Surrogate-model predictions

Crystal, Theory, Remark, Result
film of hexagonal BeO(11-20) on anti-Ruddlesden-Popper Ca4P2O(001), estimated r2SCAN+rVV10, -, work per unit area to separate the interface into two free surfaces 0.69 J m-2
film of ferroelectric orthorhombic ZrO2(100) on orthorhombic K2PtS2(001), estimated r2SCAN+rVV10, -, work per unit area to separate the interface into two free surfaces 0.44 J m-2
Pm-3m LaMg(110) on Pnnm RuAs2(001), estimated r2SCAN+rVV10, this method failed a lab check: work of separation, work per unit area to separate the interface into two free surfaces 3.11 J m-2
film of cubic BaSnO3(110) on orthorhombic TlI(111), estimated r2SCAN+rVV10, -, work per unit area to separate the interface into two free surfaces 0.6 J m-2
film of CsCl-type ThTe(110) on trigonal Ti2O(01-11), estimated r2SCAN+rVV10, -, work per unit area to separate the interface into two free surfaces 2.07 J m-2
film of L12 NbRh3(100) on rhombohedral LiCoO2(10-14), estimated r2SCAN+rVV10, this method failed a lab check: work of separation, work per unit area to separate the interface into two free surfaces 3.42 J m-2
Fm-3m Ag(110) on Fd-3m SrPd2(111), estimated r2SCAN+rVV10, -, work per unit area to separate the interface into two free surfaces 1.79 J m-2
film of orthorhombic W2C(101) on cubic Ar(111), estimated r2SCAN+rVV10, this method failed a lab check: work of separation, work per unit area to separate the interface into two free surfaces 0.21 J m-2
film of cubic GaAs(100) on rhombohedral CaCN2(01-12), estimated r2SCAN+rVV10, -, work per unit area to separate the interface into two free surfaces 0.73 J m-2
P-421c Pd4S(100) on P-3m1 NiTe2(0001), estimated r2SCAN+rVV10, -, work per unit area to separate the interface into two free surfaces 1.95 J m-2
film of fcc Pd(111) on cubic CdS(110), estimated r2SCAN+rVV10, this method failed a lab check: work of separation, work per unit area to separate the interface into two free surfaces 1.64 J m-2
film of orthorhombic Hf3AlN(001) on tetragonal TiAl(101), estimated r2SCAN+rVV10, -, work per unit area to separate the interface into two free surfaces 3.22 J m-2
film of monoclinic TaSe3(10-1) on orthorhombic Ag3Sn(100), estimated r2SCAN+rVV10, -, work per unit area to separate the interface into two free surfaces 0.49 J m-2
Fm-3m Fe3Si(100) on Fd-3m Si(111), estimated r2SCAN+rVV10, this method failed a lab check: work of separation, work per unit area to separate the interface into two free surfaces 3.41 J m-2
film of fcc Al(111) on γ′-Cu3Al(001), estimated r2SCAN+rVV10, -, work per unit area to separate the interface into two free surfaces 2.69 J m-2
film of orthorhombic YGe3(010) on tetragonal Ba2PbO4(110), estimated r2SCAN+rVV10, this method failed a lab check: work of separation, work per unit area to separate the interface into two free surfaces 3 J m-2
film of hexagonal Al5C3N(0001) on cubic Ge(100), estimated r2SCAN+rVV10, -, work per unit area to separate the interface into two free surfaces 0.89 J m-2
Pnma PdGe(111) on P-3m1 PtSe2(0001), estimated r2SCAN+rVV10, -, work per unit area to separate the interface into two free surfaces 0.97 J m-2
film of tetragonal TaP(103) on hexagonal Re(10-11), estimated r2SCAN+rVV10, -, work per unit area to separate the interface into two free surfaces 4.44 J m-2
film of tetragonal TaO2(101) on hexagonal BaAgSb(0001), estimated r2SCAN+rVV10, this method failed a lab check: work of separation, work per unit area to separate the interface into two free surfaces 0.48 J m-2
film of rhombohedral Bi3Se4(0001) on L12 HfIr3(111), estimated r2SCAN+rVV10, -, work per unit area to separate the interface into two free surfaces 2.2 J m-2
Fm-3m NiSi2(110) on Cmcm V2B3(010), estimated r2SCAN+rVV10, -, work per unit area to separate the interface into two free surfaces 3.94 J m-2
Ce(001)/NbB(111) (CrB type) interface, estimated r2SCAN+rVV10, "this method has passed no lab check, and failed one on pairs that react", reversible work per unit area to separate the interface into two free surfaces 3.17 J m-2
film of orthorhombic RuB2(110) on orthorhombic ScGe(111), estimated r2SCAN+rVV10, -, work per unit area to separate the interface into two free surfaces 2.61 J m-2